Estimates, from a fitted model

Columns: ML-estimated band gap energy [eV]; ML-estimated room-temperature thermal conductivity [W m⁻¹ K⁻¹]; ML-estimated rigidity modulus [GPa]; ML-estimated elastic modulus [GPa]; ML-estimated enthalpy of formation [eV/at.]
Li0.05Cs0.95AsSe2: 1.70 0.63 7.3 18.6 -0.71
Nb3F8: 1.35 2.80 32.1 81 -3.0
Co2Ba3P6H6O18 (R-3, no. 148): 3.86 2.12 26.2 65 -2.2
CaZn0.1Mg0.9Ge: 0.63 1.84 38.8 88 -0.59
Li2Ta4O11: 4.31 3.73 69 177 -3.0
BiOBr0.65Cl0.35: 2.82 0.95 25.4 63 -1.3
Li6NO5Cl: 4.75 1.87 22.2 56 -1.7
Al0.6Ga0.4AsSe4: 1.76 1.34 11.7 28.7 -0.41
Bi3RbO5: 2.71 1.18 19.5 49.9 -1.4
ZnVLa2O6: 1.06 2.30 55 147 -3.1
Cs2SnBr1.5Cl4.5: 3.99 0.64 5.6 13.9 -1.7
Na6Sr0.15Te4Zn0.85: 2.67 1.03 11.2 28.1 -1.0
Zn3Si0.9Ge0.1O: 1.44 3.57 36.0 94 -0.64
Be2Zn3SiAg2Te8: 1.85 1.50 23.3 61 -0.37
Ba2Ag0.9Mn0.1Si3: 0.20 1.37 29.6 73 -0.51
YO3Ag3: 2.14 1.22 25.0 67 -1.5
Rb3Nb9Te4O32: 3.34 1.47 40.2 105 -2.4
Ba1.84Ca0.16MgB6O12: 6.99 3.20 36.0 88 -2.9
cesium lanthanum double tungstate: 4.18 2.13 31.4 82 -2.7
In1.81Ga0.19Se3: 1.85 1.08 15.2 40.1 -0.65
Ce2PbS4: 1.45 0.92 33.9 85 -1.9
RbCo(MoO4)2: 2.17 2.22 17.9 45.2 -1.9
HoI2.88Pd0.12: 2.75 0.64 8.2 21.3 -1.5
H4PtC2Br2: 2.47 2.09 6.2 16.0 -0.11
As0.04P0.96 (Cmce, no. 64): 0.31 17.6 21.1 49.7 -0.03
Cr5NaSe8: 0.78 1.85 28.7 71 -0.78
Zr0.75Fe2Si0.25O4: 2.31 2.45 51 137 -2.4
NiCs: 1.52 3.09 4.97 13.2 0.13
MnSrLi3P3: 0.84 2.71 36.0 86 -0.8
ZrK2S3: 2.51 1.69 14.7 37.7 -1.7
AgAsP2Se6 (R-3, no. 148): 1.81 1.29 13.5 34.7 -0.17
Y3DyS6: 2.29 1.75 34.4 88 -2.4